Au3In2La2 [#186] was studied in ML-r2SCAN, where its imaginary permittivity ε″ at 633 nm equals 19.7.